Machine-learning estimates, not calculations

HfO2 [Pca21], As on the O site next to B substituting for Hf
functional: ML-predicted HSE06
reaction energy gain for As_O(+7) + B_Hf(-1) → As_O–B_Hf(+6): 4.75 eV

4H-SiC [P63mc], Al on Si's site next to interstitial Be
functional: ML-estimated HSE06
binding energy for all-neutral constituents: 2.38 eV

wurtzite GaN [P63mc], complex of Ga at an interstitial site and an empty N lattice site at nearest-neighbour separation
functional: surrogate HSE06
binding energy, neutral complex from neutral partners: 3.39 eV